According to ML-HSE06 + SOC, the interface of Mg$_{0.3125}$Hg$_{0.6875}$Se with In$_{0.375}$Al$_{0.3125}$Ga$_{0.3125}$As on a (001) InP substrate (remark: this method failed a lab check) has a hole barrier from the first layer into the second of -0.32 eV.

At the ML-HSE06 + SOC level, the interface of Ga$_{0.5625}$In$_{0.4375}$P with Ga$_{0.4375}$In$_{0.5625}$As on a (110) GaAs substrate (remark: this method failed a lab check) shows a hole barrier from the first layer into the second of -0.72 eV.

At the ML-HSE06 + SOC level, the interface of GaAs with In$_{0.6875}$Al$_{0.3125}$As$_{0.375}$P$_{0.625}$ on a (001) GaSb substrate (remark: this method failed a lab check) shows a hole barrier from the first layer into the second of 0.50 eV.

According to ML-HSE06 + SOC, the interface of CdS with In$_{0.5}$Al$_{0.5}$As$_{0.6875}$Sb$_{0.3125}$ on a (110) In$_{0.375}$Al$_{0.625}$As substrate (remark: this method failed a lab check) has a hole barrier from the first layer into the second of -1.70 eV.

At the ML-HSE06 + SOC level, the interface of In$_{0.1875}$Al$_{0.125}$Ga$_{0.6875}$As with GaP$_{0.5}$As$_{0.5}$ on a (001) Al$_{0.125}$Ga$_{0.875}$Sb substrate (remark: this method failed a lab check) shows a hole barrier from the first layer into the second of -0.03 eV.

According to ML-HSE06 + SOC, the interface of AlP$_{0.25}$As$_{0.75}$ with InP$_{0.5}$As$_{0.5}$ on a (110) GaP$_{0.5625}$Sb$_{0.4375}$ substrate (remark: this method failed a lab check) has a hole barrier from the first layer into the second of -0.61 eV.

According to ML-HSE06 + SOC, the interface of Hg$_{0.25}$Zn$_{0.75}$S$_{0.5625}$Se$_{0.4375}$ with Mg$_{0.625}$Hg$_{0.375}$S on a (110) Ge substrate (remark: this method failed a lab check) has a hole barrier from the first layer into the second of 0.56 eV.

At the ML-HSE06 + SOC level, the interface of InP with In$_{0.25}$Al$_{0.4375}$Ga$_{0.3125}$As$_{0.8125}$P$_{0.1875}$ on a (001) InP substrate (remark: this method failed a lab check) shows a hole barrier from the first layer into the second of -0.27 eV.

At the ML-HSE06 + SOC level, the interface of GaSb with InSb on a (001) In$_{0.5}$Al$_{0.5}$As substrate (remark: this method failed a lab check) shows a hole barrier from the first layer into the second of -0.31 eV.

At the ML-HSE06 + SOC level, the interface of Si with ZnTe$_{0.1875}$Se$_{0.8125}$ on a (001) InP substrate (remark: this method failed a lab check) shows a hole barrier from the first layer into the second of 0.57 eV.

According to ML-HSE06 + SOC, Si0.8125Ge0.1875/Si0.34375Ge0.65625 on GaAs(001) (remark: this method failed a lab check) has a hole barrier from the first layer into the second of -0.25 eV.

At the ML-HSE06 + SOC level, the interface of In$_{0.0625}$Al$_{0.25}$Ga$_{0.6875}$As with Zn$_{0.875}$Mg$_{0.125}$Se$_{0.625}$Te$_{0.375}$ on a (001) GaAs$_{0.25}$P$_{0.75}$ substrate (remark: this method failed a lab check) shows a hole barrier from the first layer into the second of 0.25 eV.

At the ML-HSE06 + SOC level, the interface of AlSb with In$_{0.25}$Al$_{0.75}$As$_{0.75}$Sb$_{0.25}$ on a (001) InP substrate (remark: this method failed a lab check) shows a hole barrier from the first layer into the second of 0.55 eV.

At the ML-HSE06 + SOC level, the interface of Ga$_{0.3125}$Al$_{0.6875}$P with Ge$_{0.1875}$Si$_{0.8125}$ on a (001) Si$_{0.6875}$Ge$_{0.3125}$ substrate (remark: this method failed a lab check) shows a hole barrier from the first layer into the second of -0.67 eV.

According to ML-HSE06 + SOC, the interface of Ga$_{0.5625}$Al$_{0.4375}$As with AlP$_{0.375}$As$_{0.625}$ on a (001) GaAs substrate (remark: this method failed a lab check) has a hole barrier from the first layer into the second of 0.46 eV.

At the ML-HSE06 + SOC level, AlAs0.5625Sb0.4375/GaAs0.625P0.375 on InP(001) (remark: this method failed a lab check) shows a hole barrier from the first layer into the second of -0.19 eV.

At the ML-HSE06 + SOC level, the interface of Ge with Ge$_{0.875}$Si$_{0.125}$ on a (110) Si$_{0.75}$Ge$_{0.25}$ substrate (remark: this method failed a lab check) shows a hole barrier from the first layer into the second of 0.14 eV.

At the ML-HSE06 + SOC level, the interface of Ga$_{0.625}$In$_{0.375}$As with In$_{0.3125}$Al$_{0.0625}$Ga$_{0.625}$As$_{0.8125}$P$_{0.1875}$ on a (110) InP substrate (remark: this method failed a lab check) shows a hole barrier from the first layer into the second of 0.05 eV.

At the ML-HSE06 + SOC level, the interface of InAs with In$_{0.8125}$Al$_{0.1875}$As$_{0.25}$P$_{0.75}$ on a (001) InP substrate (remark: this method failed a lab check) shows a hole barrier from the first layer into the second of 0.54 eV.

According to ML-HSE06 + SOC, the interface of In$_{0.125}$Ga$_{0.875}$As$_{0.8125}$P$_{0.1875}$ with In$_{0.125}$Ga$_{0.875}$As$_{0.125}$Sb$_{0.875}$ on a (001) GaAs substrate (remark: this method failed a lab check) has a hole barrier from the first layer into the second of -1.13 eV.

At the ML-HSE06 + SOC level, the interface of GaSb$_{0.125}$As$_{0.875}$ with Al$_{0.9375}$Ga$_{0.0625}$As$_{0.6875}$Sb$_{0.3125}$ on a (001) Ge substrate (remark: this method failed a lab check) shows a hole barrier from the first layer into the second of 0.16 eV.

At the ML-HSE06 + SOC level, the interface of Ga$_{0.5}$Al$_{0.5}$As with GaP$_{0.4375}$As$_{0.5625}$ on a (110) GaAs substrate (remark: this method failed a lab check) shows a hole barrier from the first layer into the second of -0.15 eV.

According to ML-HSE06 + SOC, the interface of Mg$_{0.8125}$Zn$_{0.1875}$S with Ga$_{0.8125}$Al$_{0.1875}$As on a (001) ZnSe substrate (remark: this method failed a lab check) has a hole barrier from the first layer into the second of -2.22 eV.

At the ML-HSE06 + SOC level, the interface of In$_{0.375}$Ga$_{0.625}$As$_{0.8125}$Sb$_{0.1875}$ with InAs on a (001) InP substrate (remark: this method failed a lab check) shows a hole barrier from the first layer into the second of 0.08 eV.

According to ML-HSE06 + SOC, the interface of ZnO with Ga$_{0.9375}$Al$_{0.0625}$N on a (0001) GaN substrate (remark: this method failed a lab check) has a hole barrier from the first layer into the second of 0.14 eV.

According to ML-HSE06 + SOC, Al0.375Ga0.625N/In0.375Ga0.625N on InN(0001) (remark: this method failed a lab check) has a hole barrier from the first layer into the second of -0.21 eV.

According to ML-HSE06 + SOC, the interface of Ge$_{0.625}$Si$_{0.375}$ with Ge$_{0.5}$Si$_{0.5}$ on a (001) AlAs substrate (remark: this method failed a lab check) has a hole barrier from the first layer into the second of 0.08 eV.

At the ML-HSE06 + SOC level, the interface of GaSb$_{0.625}$As$_{0.375}$ with Al$_{0.1875}$In$_{0.8125}$As on a (110) InP substrate (remark: this method failed a lab check) shows a hole barrier from the first layer into the second of 0.50 eV.

At the ML-HSE06 + SOC level, the interface of Ga$_{0.3125}$In$_{0.6875}$P with In$_{0.5}$Ga$_{0.5}$As$_{0.1875}$P$_{0.8125}$ on a (110) AlAs$_{0.875}$Sb$_{0.125}$ substrate (remark: this method failed a lab check) shows a hole barrier from the first layer into the second of -0.09 eV.

At the ML-HSE06 + SOC level, the interface of InAs with InSb on a (001) InAs substrate (remark: this method failed a lab check) shows a hole barrier from the first layer into the second of -0.93 eV.

According to ML-HSE06 + SOC, the interface of Ge with Ge$_{0.96875}$Si$_{0.03125}$ on a (001) GaAs substrate (remark: this method failed a lab check) has a hole barrier from the first layer into the second of 0.02 eV.

According to ML-HSE06 + SOC, the interface of In$_{0.8125}$Al$_{0.1875}$As$_{0.4375}$P$_{0.5625}$ with Al$_{0.5625}$In$_{0.4375}$As on a (001) InP substrate (remark: this method failed a lab check) has a hole barrier from the first layer into the second of -0.03 eV.